Approximate values from a learned model for real and hypothetical materials (not calculations)

Ho4Pd7Ge6 [Im-3m] | ML-r²SCAN | interband imaginary permittivity ε″ at 0.5 eV: 70
Ca3Al2N4 [Pnna] | ML-r²SCAN | phonon free energy Fph(100 K): 69.2 meV per atom
Cs3La3HfS8 [R-3m], at a temperature of 300 K | ML-r2SCAN+rVV10 | CV: 1.22 MJ/(m³ K)
Rh7PtSb2 [Pmm2] | ML-r²SCAN | volume-specific absorption cross-section σ_abs/V of a small sphere in H₂O (400–700 nm): 11.7 μm²/μm³
Pd2Mn4Zn5 [Fmmm] | ML-r²SCAN | speed of longitudinal sound waves: 4.55 km s⁻¹
SrSc4Al3AuSe12 [P-1] | ML-r2SCAN with spin–orbit coupling | r2SCAN Eg w/ SOC: 1.48 eV
H8PtO6 [R-3] | ML-r²SCAN | dimensionless Fröhlich hole–phonon coupling constant: 5.6
Zn3V2O8 [P-1] | ML-r2SCAN+U shifted to the HSE06 gap | birefringence value (Δn) at λ = 589 nm: 0.086
film of P-6m2 TaN(10-10) on R-3c InF3(0001) | ML-r2SCAN+rVV10 with HSE06 band edges (remark: this method failed a lab check) | hole injection barrier: 5.31 eV
Rb4La3YSe8 [R-3m], at a temperature of 300 K | ML-r2SCAN+rVV10 | heat-capacity-weighted relative anharmonic linewidth (% of phonon frequency): 1.42
La2Pd3B [Pmm2] | ML-r²SCAN | optical reflectivity R at 650 nm: 51.1 %
Ba2CuAu3 [P-3m1] | ML-r²SCAN | volume-specific absorption cross-section σ_abs/V of a small sphere in H₂O (400–700 nm): 26.6 μm²/μm³
BaFeGeO4 [Pnma] | ML-r2SCAN+U | magnetization: 0.000 T
ScZrTiN3 [P21/m] | ML-r²SCAN | minimum unscreened plasma energy over polarizations: 2.49 eV
Co2(VO4)(OH) [Pnnm] | ML-r2SCAN+U+rVV10 | energetic preference for ferromagnetism over the lowest-lying alternative ordering: -8 meV per magnetic atom
In6Ag4Te5Se8 [Pnma] | ML-HSE06 | index of refraction: 3.04